Neither calculated nor measured, every value below is a machine-learned model's estimate of what the named method would find. Some random noise has been added.

For one Mn atom in an interstitial position and a single F atom replacing C in adjacent positions in the 4H-SiC lattice, estimated HSE06 gives the pair binding strength (energy by which the neutral pair lies below its separate neutral constituents) as 3.4 eV.
The table lists the estimated HSE06 interstitial trapping energy for an interstitial N atom trapped by the As2V complex in germanium (remark: all defects neutral) as about 2.0 eV.
For the overall cluster binding energy (all species neutral, positive when more stable than the fully separated parts) of a single ZnAl2V defect in Si (Fd-3m), estimated HSE06 yields 4.0 eV.
For an interstitial Hf atom held at the vacancy-dopant cluster MgV in silicon, the interstitial trapping energy (energy before capture minus energy after, neutral charge states throughout) at the estimated HSE06 level of theory is 3.2 eV.
In estimated HSE06, the binding energy associated with Cu on a host lattice site as a nearest neighbour of one Mn atom in an interstitial position in Si (Fd-3m) (remark: all defects neutral) is 2.2 eV.
The energy of segregation (dopant at the optimal interface site minus dopant in the semiconductor) for an interface between Gd3Si5 and SiGe(110) containing As on a host lattice site (remark: an idealized interface), according to estimated r2SCAN, is about -1.86 eV.
For the nearest-neighbour pair of N on the Ge sublattice and substitutional H on the Si site in SiGe, the pair dissociation energy (energy needed to split the neutral pair into isolated neutral defects) at the estimated HSE06 level of theory is about 2.4 eV.
